Surrogate-model predictions

Formula & Case & Method & Remark & Depth of the +2/+1 level below the CBM [eV] \\
\hline
wurtzite GaN & carbon in place of one gallium atom paired with a cobalt interstitial & estimated HSE06 & shallow levels aren't counted & 0.51 \\